Neural-network predictions for real and hypothetical materials.

Task: estimate the ML-r2SCAN result for orthorhombic NiLa2C (Cmcm).
Answer: imaginary part of the relative permittivity at 633 nm 21.1

Q: What does ML-r2SCAN give for orthorhombic GaAu4Mg3 (Immm)?
A: The imaginary part of the relative permittivity at 633 nm is 19.5.

Q: What does ML-r2SCAN give for SrAg9Si2 (R-3m)?
A: The imaginary part of the relative permittivity at 633 nm is 13.7.

Q: What does ML-r2SCAN give for hexagonal Yb5SiBi3 (P63/mcm)?
A: The imaginary part of the relative permittivity at 633 nm is 13.3.

Q: What does ML-r2SCAN give for orthorhombic Pd4NiMn3 (Pmmm)?
A: The imaginary part of the relative permittivity at 633 nm is 29.8.

Q: What does ML-r2SCAN give for orthorhombic InNbTi2 (Cmcm)?
A: The imaginary part of the relative permittivity at 633 nm is 22.8.

Q: What does ML-r2SCAN give for tetragonal Pd3Ru (P4/mmm)?
A: The imaginary part of the relative permittivity at 633 nm is 25.6.

Q: What does ML-r2SCAN give for hexagonal GaNb3B2 (P63/mmc)?
A: The imaginary part of the relative permittivity at 633 nm is 20.4.

Task: estimate the ML-r2SCAN result for tetragonal W5Ba2O9 (P4/mmm).
Answer: imaginary part of the relative permittivity at 633 nm 8.2

Task: estimate the ML-r2SCAN result for hexagonal Zr6SiTe2 (P-62m).
Answer: imaginary part of the relative permittivity at 633 nm 26.1

Task: estimate the ML-r2SCAN result for orthorhombic Co8Ga7Nb2Ge2N (Ibam).
Answer: imaginary part of the relative permittivity at 633 nm 19.1

Q: What does ML-r2SCAN give for cubic CrHf3N (Pm-3m)?
A: The imaginary part of the relative permittivity at 633 nm is 18.2.

Q: What does ML-r2SCAN give for tetragonal IrNiTi4 (I-4m2)?
A: The imaginary part of the relative permittivity at 633 nm is 23.9.

Q: What does ML-r2SCAN give for La2Pt6GaB (I4mm)?
A: The imaginary part of the relative permittivity at 633 nm is 25.7.

Task: estimate the ML-r2SCAN result for orthorhombic Al3GaAu2 (Pmc21).
Answer: imaginary part of the relative permittivity at 633 nm 22.2

Task: estimate the ML-r2SCAN result for Ti2Cu4InAl (P4/mmm).
Answer: imaginary part of the relative permittivity at 633 nm 11.6

Task: estimate the ML-r2SCAN result for orthorhombic Ag3Ni5Al7Eu3 (Imm2).
Answer: imaginary part of the relative permittivity at 633 nm 14.6

Q: What does ML-r2SCAN give for tetragonal CuPt3Y2Si4 (P-4m2)?
A: The imaginary part of the relative permittivity at 633 nm is 10.5.

Task: estimate the ML-r2SCAN result for orthorhombic AlCu2Ca2 (Immm).
Answer: imaginary part of the relative permittivity at 633 nm 10.1

Q: What does ML-r2SCAN give for hexagonal Ti4AuC2In (P-6m2)?
A: The imaginary part of the relative permittivity at 633 nm is 16.2.

Q: What does ML-r2SCAN give for hexagonal CoLuGe (P-6)?
A: The imaginary part of the relative permittivity at 633 nm is 18.0.

Task: estimate the ML-r2SCAN result for tetragonal Au3RhIn3Mg11 (P4/mmm).
Answer: imaginary part of the relative permittivity at 633 nm 17.4

Task: estimate the ML-r2SCAN result for cubic PtAl3Y27Ca4 (Pm-3m).
Answer: imaginary part of the relative permittivity at 633 nm 15.1

Q: What does ML-r2SCAN give for hexagonal Cr4C2OS (P-6m2)?
A: The imaginary part of the relative permittivity at 633 nm is 15.2.

Q: What does ML-r2SCAN give for rhombohedral Sn12Rh6Si (R-3)?
A: The imaginary part of the relative permittivity at 633 nm is 23.9.

Task: estimate the ML-r2SCAN result for Zr4ZnGaSb2 (P-6m2).
Answer: imaginary part of the relative permittivity at 633 nm 16.8

Q: What does ML-r2SCAN give for TaVB4 (Immm)?
A: The imaginary part of the relative permittivity at 633 nm is 18.8.

Task: estimate the ML-r2SCAN result for CuAu2ZrGe (I-4m2).
Answer: imaginary part of the relative permittivity at 633 nm 24.3

Task: estimate the ML-r2SCAN result for rhombohedral AuPd8Ba3 (R3m).
Answer: imaginary part of the relative permittivity at 633 nm 18.3

Q: What does ML-r2SCAN give for SrMn3AlGaFe5Rh (I4/mmm)?
A: The imaginary part of the relative permittivity at 633 nm is 19.6.

Q: What does ML-r2SCAN give for orthorhombic Ir2Ru3W3 (Pmmm)?
A: The imaginary part of the relative permittivity at 633 nm is 37.8.

Q: What does ML-r2SCAN give for orthorhombic Ni2In2Zn17Mg4Ca3 (Pmmm)?
A: The imaginary part of the relative permittivity at 633 nm is 24.2.